Machine-learning estimates for materials that may not exist

[ML-DFT-r2SCAN] glassy (ZnO)0.625(In2O3)0.15(Ga2O3)0.1(WO3)0.125 (remark: a learned potential made the glass): static relative permittivity = 14.7
[ML-DFT-r2SCAN] amorphous Hf72Al28 oxynitride with 50% N (remark: a learned potential made the glass): static relative permittivity = 20.8
[ML-DFT-r2SCAN] glassy (Al2O3)0.488(ZnO)0.425(Ga2O3)0.087 (remark: a learned potential made the glass): static relative permittivity = 9.6
[ML-DFT-r2SCAN] glassy Ge34Te8Se58 (at.%) (remark: a learned potential made the glass): static relative permittivity = 10.1